Neither calculated nor measured, every value below is a machine-learned model's estimate of what the named method would find. Some random noise has been added.

Evaluating the neutral binding energy (referenced to the two isolated neutral defects, positive if pairing is favoured) for the nearest-neighbour configuration of a substitutional Hf atom and In on a host lattice site in Si (Fd-3m) with ML-HSE06 gives 1.0 eV.
The ML-HSE06 data give the defect-pair binding energy (all species neutral, positive for attraction) for a pair of adjacent defects in silicon comprising one Mo atom in an interstitial position and a single Br atom replacing Si as 1.68 eV.
ML-r2SCAN+rVV10 predicts the relaxed work of adhesion for the Cr(110)/YOF(0001) (rhombohedral oxyfluoride structure) stack with B at a coverage of 0.56 ML between the layers (remark: this method failed a lab check: a work of adhesion's change between two substrates) to be about 0.37 J/m².
What does ML-r2SCAN give for the interface segregation energy of a single Cl interstitial in the interfacial region of ScPt3/Si(001) (remark: an idealized interface)? -2.92 eV.
The neutral-pair binding energy that ML-HSE06 assigns to hexagonal La2O3 with the In-on-La substitution sitting right next to interstitial vanadium is 2.7 eV.
System: Co at an interstitial site at the junction of TiIr and Si(110) (remark: an idealized interface); functional: ML-r2SCAN; bulk-to-interface transfer energy (dopant energy at the best interface site minus that in the semiconductor): -2.3 eV.
Applied to Mg(0001) on HfO2(-111) (baddeleyite structure) with an amount of O equivalent to 0.80 ML where the two meet (remark: not checked against measurements), ML-r2SCAN gives the relaxed work of adhesion as 2.2 J/m2.
With ML-r2SCAN+rVV10, the relaxed separation work for Pd(111) deposited over 1/2 ML of O on Al-ended LiAlO2(101) (γ-LiAlO2 structure) (remark: this method failed a lab check: a work of adhesion's change between two substrates) is 0.9 J/m2.
Within ML-r2SCAN+rVV10, the work of separation after relaxation for the Pb(111)-on-NaCl(001) (rock salt structure) interface carrying S at a coverage of 1 ML (remark: this method failed a lab check: a work of adhesion's change between two substrates) comes to 0.1 J/m².
The ML-HSE06 neutral-state binding energy for a defect pair in Si (Fd-3m) with an extra Fe atom between lattice sites next to Te occupying one Si site is 0.49 eV.
The binding energy (separated minus paired, all defects neutral) obtained with ML-HSE06 for the Sn-on-Si substitution as a nearest neighbour of an extra Au atom between lattice sites in SiGe (F-43m) is 0.2 eV.
Property: work of separation (relaxed, with the impurity staying on whichever surface gives the lower energy); system: Al3Sc(111) on anti-CdI2-type Ta2C(0001) with H at a coverage of 0.38 ML where the two meet (remark: not checked against measurements); ML-r2SCAN value: 2.7 J/m2.
Applied to an added Mo atom on top of the layer directly beside the C-on-S substitution in monolayer MoS2, ML-HSE06 gives the pair binding energy (neutral charge states, negative if unbound) as 2.79 eV.
Using ML-HSE06, we find that the sequential binding energy (energy with which the preformed neutral cluster holds one further neutral interstitial) for silicon containing interstitial Hf attached to a vacancy decorated with two Se on adjacent substitutional sites is about 2.5 eV.
When the Cu(111)/orthorhombic perovskite-type LaGaO3(100) interface with Mn impurities at 9.4e14 cm⁻² (remark: not checked against measurements) is treated with ML-r2SCAN, the relaxed separation work is about 2.1 J/m2.
Using ML-r2SCAN, we find that the relaxed work of separation (impurity left on the energetically preferred surface) for Ru(0001) on B-ended ZrB2(0001) (aluminium diboride structure) with 9.0e14 B atoms per square centimetre where the two meet (remark: not checked against measurements) is 3.13 J/m2.
The predicted interfacial segregation energy for the Zr_i defect at the interface between amorphous HfO1.22N0.52 and SiGe(001) (remark: an idealized interface; a learned potential made the glass), using ML-r2SCAN, is -3.6 eV.
Within the ML-HSE06 approximation, the binding energy (energy released when two neutral defects form a neutral pair) for β-Si3N4 containing Pd substituting for Si and Zr at a site normally held by Si as nearest neighbours takes the value 1.2 eV.
